This document contains no calculations or measurements, only machine-learned estimates of what each named method would give. Some random noise has been added.

The defect-defect binding energy for single-layer WSe₂ with Mg on the W sublattice sitting right next to one Sb atom in place of a host Se atom (remark: all defects neutral), according to estimated HSE06, is about 0.7 eV.
The binding energy (positive if they attract) (between neutral defects) that estimated HSE06 assigns to the Ca$_{Ge}$-Si$_{O}$ complex in α-quartz germanium oxide (P3$_{1}$21) is 7.33 eV.
According to estimated HSE06, the pair stabilization energy (energy saved by combining two neutral defects into a neutral complex) for single-layer MoS₂ with Ru occupying one Mo site sitting right next to the N_S substitutional defect equals about 0.7 eV.
As for As on Se's site next to interstitial Au in 2H-WSe2 (P63/mmc), the complex binding energy (positive means attraction) for neutral defects with estimated HSE06 comes out at 1.2 eV.
The entry for P on W's site next to interstitial vanadium in 2H-WS2 (P63/mmc) records the estimated HSE06 Eb (neutral pair from neutral constituents, positive = bound) as 3.7 eV.
Q: What is the estimated HSE06 binding energy (positive if they attract) (between neutral defects) for the Nb(La)–Alᵢ center in A-lanthanum(III) oxide? A: 1.3 eV.
The estimated HSE06 data give the binding energy (positive if they attract) (between neutral defects) for a complex of Mo at an interstitial site and Ge on the Zn site in zinc(II) oxide as 0.80 eV.
In the case of Hf on the Ga site complexed with an interstitial H atom (Hf$_\text{Ga}$–H$_\text{i}$) in zinc blende gallium arsenide (No. 216), the association energy (> 0 is attractive) for neutral pair from neutral constituents from estimated HSE06 is 1.3 eV.
Next is Zn on Be's site next to interstitial Ni in wurtzite BeO (P63mc), where estimated HSE06 puts the E_bind (positive = bound) for neutral pair from neutral constituents at about 1.2 eV.
Note that the estimated HSE06 complex binding energy (neutral defects, energy released on pairing) for Pd on Zn's site next to interstitial Mo in zinc-blende ZnS (F-43m) is 2.48 eV.
The estimated HSE06 binding energy (positive if they attract) (between neutral defects) for the cadmium–titanium complex (Cd(Zr)–Ti(Si)) in zircon-type ZrSiO₄ is 0.81 eV.
Modelling the Sr_Cu–Re_Cu complex in cuprite (cuprous oxide) with estimated HSE06, one finds that the E_b (positive means attraction) for neutral defects is 0.49 eV.
For the association energy for neutral pair from neutral constituents (energy released on pairing) for the Ni_Ga-C_O associate in beta-gallium oxide, the estimated HSE06 value is about 0.39 eV.
Next is a pair made of H in an interstitial position and a Zr substitutional on Hf in HfSiO4 (hafnium silicate) (No. 141), where estimated HSE06 puts the complex binding energy for neutral pair from neutral constituents (energy released on pairing) at 1.39 eV.
The pairing energy (positive = bound) for neutral defects obtained with estimated HSE06 for the Ta–Be complex (Taᵢ–Be_Ga) in wurtzite gallium mononitride (No. 186) is 5.4 eV.
Estimated HSE06 | a Cl interstitial defect complexed with a Hf interstitial defect (Cl_i–Hf_i) in cuprite (Cu2O) | complex binding energy (> 0 is attractive) for neutral defects | 2.7 eV
Question: For Ag<sub>Cu</sub>–Co<sub>i</sub> in cuprite (Cu<sub>2</sub>O), what is the binding energy (positive if they attract) (between neutral defects) in estimated HSE06? Answer: 0.7 eV.
The entry for one Zn atom adsorbed on the sheet immediately neighbouring Si at a site normally held by Mo in single-layer MoSe₂ records the estimated HSE06 neutral-pair binding energy (positive when the pair is more stable than its separate neutral parts) as about 2.08 eV.
